Crystal	Functional	Remark	Electron barrier [eV]
AuSn(10-10) (P6_3/mmc)/GeO2(100) (P4_2/mnm)	ML-r2SCAN+rVV10 with HSE06 band edges	this method failed a lab check	-0.21